Estimates, from a fitted model

# ML-estimated lattice constant a [Å]; ML-estimated volume per atom [Å^3]; ML-estimated shear modulus [gigapascals]
tetragonal Sr2CoO2Fe2W2 (I4/mmm), 4.490, 16.15, 56
tetragonal Mn2SrTl2(CuO4)2 (I4/mmm), 4.416, 12.62, 43
cubic Tm4GaPd (F-43m), 11.17, 24.4, 30
Y2GeCl2 (R-3m), 4.054, 26.5, 21
Y2MnTb3 (P63/mmc), 6.63, 28.8, 24
cubic TiFeCo0.2375Ni0.0125Sb (F-43m), 6.39, 16.36, 72
Mg4PtCd (F-43m), 8.89, 19.67, 28
trigonal Bi0.4Li7Pb1.6 (P-3m1), 6.62, 18.77, 19